crystal & space group & system & method & remark & result \\
\hline
monoclinic Ni$_3$V$_5$Se$_5$S$_2$ & C2/m & - & ML-r²SCAN & - & ΔH$_f$ -0.82 eV per atom \\
monoclinic CuGa$_{14}$Al$_2$N$_{19}$ & P2/c & substitutional Si impurity at the Ga site (Si$_\text{Ga}$) & ML-HSE06 & further charges may be stable & donor level (0/+) above E$_v$ 1.66 eV \\